| compound | symmetry | system | theory | remark | result |
|---|---|---|---|---|---|
| Co on O-terminated diamond(111) | - | - | ML-r2SCAN with HSE06 band edges | this method failed a lab check | n-type barrier height 3.8 eV |
| melt-quenched amorphous SiBON (29.7 at.% Si, 12.7 at.% B, 16.1 at.% O and 41.5 at.% N) | - | - | ML-r2SCAN | a learned potential made the glass | ε(0) 6.6 |
| SrPbHfGeO6 | F-43m | interstitial Hf (Hf_i) diffusion, ion charge: 2, path: the easiest | ML-HSE06 on a learned potential's paths | - | activation energy for migration 1.6 eV |
| Nb2AlC(0001) [P63/mmc] on top of HfSe2(0001) [P-3m1] | - | - | ML-r2SCAN+rVV10 | this method failed a lab check | work of separation per unit area 1.8 J/m² |
| Sr4H4ICl3 | P4mm | - | ML-r2SCAN+rVV10 | - | hole effective mass 1.5 m_0 |
| CdBe3Se4 | P-43m | neutral Cd vacancy, Cd-rich limit | ML-r2SCAN | - | formation energy 3.1 eV |
| amorphous In46B42Ta9Mo3 | - | - | ML-r2SCAN | a learned potential made the glass | mass density 7.5 g/cm3 |
| AlVO4 | P-1 | Al and V on each other's sites, charge: 0 | ML-r2SCAN | - | swap energy ΔE_swap for two nearby atoms 2.1 eV |
| La5Mg2Sn | I4/mmm | (001) surface | ML-r2SCAN | - | work function Φ 3.0 eV |
| Sr3NF3 | P21/m | C on N's site | ML-HSE06 | further charges may be stable | (+/0) level relative to the valence band maximum 1.1 eV |
| MgTiSiO5 | C2/c | - | ML-HSE06 | - | ion-clamped dielectric constant 3.8 |
| a-Fe-Ti-C (45 at.% Ti and 6 at.% C, balance Fe) | - | - | ML-r2SCAN | a learned potential made the glass; the modulus is about 15% above a fully relaxed glass's | elastic modulus 117 GPa |
| RuAl(100) [Pm-3m] on top of AlInN2(100) [Pmc21] [wurtzite (11-20)] | - | - | ML-r2SCAN+rVV10 | this method failed a lab check | work of separation per unit area 3.5 J/m² |
| melt-quenched amorphous silicon aluminum titanium oxide (Al/(Si+Al+Ti) = 0.44, Ti/(Si+Al+Ti) = 0.1) | - | - | ML-r2SCAN+rVV10 | a learned potential made the glass | energy of formation from the elements -3.1 eV atom⁻¹ |
| K2CdSnSe3S | Cm | - | ML-r2SCAN and r2SCAN+rVV10 | - | total (electronic + ionic) dielectric constant 9 |
| Ga2UO6 | P-1 | (10-1) surface | an ML model of the study of adsorption in HSE06+D4 (starting from r2SCAN's structures) | - | E_ads of CH3 (HSE06+D4) 0.8 eV |